{"compound": "Ni₃Pb₂Si", "space_group": "P6₃/mmc", "method": "ML-DFT-r2SCAN", "absorptive part of the interband relative permittivity at 3 eV": 13.9}